Estimates, from a fitted model

compound | ML-estimated highest zone-center phonon frequency [cm⁻¹]
Ba5NbN5: 703
La0.12Y1.88MnCoO6: 638
LiAlH2CO5: 3304
H3Si: 2594
V6AsSe8 (space group R-3): 332
Mg2As1.75P0.25O7: 1089
Ba3Ga2Hg8Se14: 261
Pb2MnO3: 494
TbAs0.9P0.1O4 (space group I4_1/amd): 926
aluminum iron oxide Al1.85Fe0.15O3: 854
KGaH2CO5: 2913
MnBr2O6: 899
erbium thallium carbide Er3TlC: 338
niobium germanide Nb3.93Ge0.07: 219
niobium iridium carbide Nb2IrC: 604
SbCdO3: 679
Y3Cu4Pt4 intermetallic: 214
Cd3Cl2O2: 469
manganese barium iron oxide Mn0.82Ba0.18Fe2O4: 669
Sm0.52Sb1.48Te3: 167
europium tantalum telluride EuTaTe: 167
K2Ca9Bi2As6O28: 881
tantalum iron sulfide Ta2FeS5: 412
ErAsO4: 899